# Predictions of a model fitted to DFT (not calculations)

## BeIn2Te4 (I-4), Be vacancy, in the growth that favours it most
ML-r²SCAN with HSE06 band edges results
remark: further charges may be stable
energy of defect formation with the Fermi level at the gap centre: 0.6 eV

## rhombohedral CoFeSn2TaW (R3m), Va(W), under the most favorable growth conditions for the defect
ML-r²SCAN with HSE06 band edges results
remark: further charges may be stable
energy of defect formation with the Fermi level at the gap centre: 2.5 eV

## monoclinic Cd2Mg2Se3Te (C2), Li(Mg), under the most favorable growth conditions for the defect
ML-r²SCAN+rVV10 with HSE06 band edges results
remark: further charges may be stable
energy of defect formation with the Fermi level at the gap centre: 0.4 eV

## tetragonal Li8N2Se (I41md), Mn(Li), under the most favorable growth conditions for the defect
ML-r²SCAN with HSE06 band edges results
remark: further charges may be stable
energy of defect formation with the Fermi level at the gap centre: 0.9 eV

## BeZnSi2P4 (I-4), Ni on Zn's site, in the growth that favours it most
ML-r²SCAN with HSE06 band edges results
remark: further charges may be stable
energy of defect formation with the Fermi level at the gap centre: 0.8 eV

## α-lithium nitride, N(i), under the most favorable growth conditions for the defect
ML-r²SCAN with HSE06 band edges results
remark: further charges may be stable
energy of defect formation with the Fermi level at the gap centre: 2.0 eV

## tetragonal Bi2OS2 (P4/nmm), Pb(Bi), under the most favorable growth conditions for the defect
ML-r²SCAN+rVV10 with HSE06 band edges results
remark: further charges may be stable
energy of defect formation with the Fermi level at the gap centre: 0.4 eV

## monoclinic antimony trisulfide (C2/m), H(i), under the most favorable growth conditions for the defect
ML-r²SCAN+rVV10 with HSE06 band edges results
remark: further charges may be stable
energy of defect formation with the Fermi level at the gap centre: 0.8 eV

## tetragonal Ga2GeSe (I-42d), Fe(i), under the most favorable growth conditions for the defect
ML-r²SCAN with HSE06 band edges results
remark: further charges may be stable
energy of defect formation with the Fermi level at the gap centre: 2.3 eV

## monoclinic Ba2GeSe2Te2 (P21/m), N(Te), under the most favorable growth conditions for the defect
ML-r²SCAN+rVV10 with HSE06 band edges results
remark: further charges may be stable
energy of defect formation with the Fermi level at the gap centre: 3.4 eV

## cubic gallium phosphide (F-43m), P(i), under the most favorable growth conditions for the defect
ML-r²SCAN+rVV10 with HSE06 band edges results
remark: further charges may be stable
energy of defect formation with the Fermi level at the gap centre: 3.8 eV

## orthorhombic Ba3Ca4O7 (Immm), Ba(i), under the most favorable growth conditions for the defect
ML-r²SCAN with HSE06 band edges results
remark: further charges may be stable
energy of defect formation with the Fermi level at the gap centre: 3.8 eV

## CaMgTe2 (R-3m), Ca vacancy, in the growth that favours it most
ML-r²SCAN+rVV10 with HSE06 band edges results
remark: further charges may be stable
energy of defect formation with the Fermi level at the gap centre: 0.1 eV

## monoclinic Ba5Ge2N6 (C2/c), Ho(Ba)
an ML model of the study of a defect (r²SCAN, against HSE06's band edges) results
remark: further charges may be stable
mid-gap defect formation energy in the most favourable chemical-potential limit: 0.6 eV

## orthorhombic GaO5ScSr2, Hf(Sc), under the most favorable growth conditions for the defect
ML-r²SCAN with HSE06 band edges results
remark: further charges may be stable
energy of defect formation with the Fermi level at the gap centre: -0.7 eV

## Ho2O2(CN2) (P-3m1), N vacancy, in the growth that favours it most
ML-r²SCAN with HSE06 band edges results
remark: further charges may be stable
energy of defect formation with the Fermi level at the gap centre: 0.8 eV

## cubic cadmium sulfide (Fm-3m), Li(Cd), under the most favorable growth conditions for the defect
ML-r²SCAN with HSE06 band edges results
remark: further charges may be stable
energy of defect formation with the Fermi level at the gap centre: 0.4 eV

## ZnSnO3 (R3c), V on Zn's site, in the growth that favours it most
ML-r²SCAN with HSE06 band edges results
remark: further charges may be stable
energy of defect formation with the Fermi level at the gap centre: -1.9 eV

## trigonal Mg2S3Sr (P-3m1), Ni(Mg), under the most favorable growth conditions for the defect
ML-r²SCAN with HSE06 band edges results
remark: further charges may be stable
energy of defect formation with the Fermi level at the gap centre: 0.7 eV

## orthorhombic AgPS (Pnma), H(i)
an ML model of the study of a defect (r²SCAN, against HSE06's band edges) results
remark: further charges may be stable
mid-gap defect formation energy in the most favourable chemical-potential limit: 1.5 eV

## orthorhombic CaCr2S4 (Pnma), La(Ca)
an ML model of the study of a defect (r²SCAN+rVV10, against HSE06's band edges) results
remark: further charges may be stable
mid-gap defect formation energy in the most favourable chemical-potential limit: -0.1 eV

## tetragonal scandium(III) sulfide (I41/amd), Va(Sc), under the most favorable growth conditions for the defect
ML-r²SCAN with HSE06 band edges results
remark: further charges may be stable
energy of defect formation with the Fermi level at the gap centre: 2.2 eV

## monoclinic scandium niobate (P2/c), Mg(Sc)
an ML model of the study of a defect (r²SCAN, against HSE06's band edges) results
remark: further charges may be stable
mid-gap defect formation energy in the most favourable chemical-potential limit: 0.1 eV

## Ba3B2N4 (Pnna), interstitial H
an ML model of the study of a defect (r²SCAN+rVV10, against HSE06's band edges) results
remark: further charges may be stable
mid-gap defect formation energy in the most favourable chemical-potential limit: 0.6 eV

## orthorhombic GaIn4Sb5 (Imm2), O(Sb), under the most favorable growth conditions for the defect
ML-r²SCAN+rVV10 with HSE06 band edges results
remark: further charges may be stable
energy of defect formation with the Fermi level at the gap centre: 2.2 eV

## monoclinic Bi2CuO6Sb (P21/c), Li(Bi), under the most favorable growth conditions for the defect
ML-r²SCAN with HSE06 band edges results
remark: further charges may be stable
energy of defect formation with the Fermi level at the gap centre: -0.1 eV

## alumotantite (aluminum tantalate), H(i)
an ML model of the study of a defect (r²SCAN, against HSE06's band edges, with one trapped carrier's self-interaction removed) results
remark: further charges may be stable
mid-gap defect formation energy in the most favourable chemical-potential limit: 0.1 eV

## triclinic CLa8O26Si5Sr2 (P1), Sr(La), under the most favorable growth conditions for the defect
ML-r²SCAN with HSE06 band edges results
remark: further charges may be stable
energy of defect formation with the Fermi level at the gap centre: -0.9 eV

## Li2Ag4Te3 (P3m1), Ag on Li's site, in the growth that favours it most
ML-r²SCAN+rVV10 with HSE06 band edges results
remark: further charges may be stable
energy of defect formation with the Fermi level at the gap centre: 0.0 eV

## trigonal GeInTe3 (P-31m), F(Te), under the most favorable growth conditions for the defect
ML-r²SCAN+rVV10 with HSE06 band edges results
remark: further charges may be stable
energy of defect formation with the Fermi level at the gap centre: 0.9 eV

## orthorhombic IPrTe (Pmmn), H(i)
an ML model of the study of a defect (r²SCAN+rVV10, against HSE06's band edges) results
remark: further charges may be stable
mid-gap defect formation energy in the most favourable chemical-potential limit: 1.7 eV

## orthorhombic BCuS2 (Pca21), H(i)
an ML model of the study of a defect (r²SCAN+rVV10, against HSE06's band edges) results
remark: further charges may be stable
mid-gap defect formation energy in the most favourable chemical-potential limit: 1.7 eV